Crystal  Space group  Case  Functional  Remark  Result
monoclinic AgMgSiTe3(001) surface  C2/m  -  ML-r2SCAN+rVV10  -  ionization energy 5.16 eV
trigonal Sc4V5In4C4 (scandium vanadium indium carbide)  P-31c  -  ML-r2SCAN  -  formation energy -0.59 eV per atom
C(0001) (graphite structure)/Re(0001) interface  -  -  ML-r2SCAN+rVV10  this method failed a lab check  work of separation 0.79 J/m²
monoclinic SrHf10Ti3PSe4N4  P2/m  -  ML-HSE06  -  formation energy -1.33 eV per atom
monoclinic YSc3Se6 (yttrium scandium selenide)  P2_1/m  Mg_Y center, in the growth regime where the defect forms most readily  ML-r2SCAN with HSE06 band edges  further charges may be stable  formation energy with Fermi level in mid gap 0.50 eV
orthorhombic AsO(OF)  Cmc2_1  (010) slab  ML-r2SCAN+rVV10  -  ionization energy 9.42 eV
RbAsP2O7  P-1  -  ML-r2SCAN+rVV10  -  bulk modulus 25.4 GPa
N in W at 800 K  -  -  ML-r2SCAN  -  free energy of segregation to grain boundaries -2.78 eV
Mg3PN  I4/mcm  -  ML-r2SCAN  -  estimated band gap 2.08 eV
ZrPt3 on ZnO(000-1)  -  -  ML-r2SCAN with HSE06 band edges  this method failed a lab check  electron barrier 0.50 eV
orthorhombic Cs2MgSiO4  Cmc2_1  -  ML-r2SCAN+U and HSE06  -  electronic permittivity 2.71
orthorhombic strontium carbonate  Pmmn  V_Sr center, in the growth regime where the defect forms most readily  ML-r2SCAN with HSE06 band edges  further charges may be stable  formation energy with Fermi level in mid gap -0.98 eV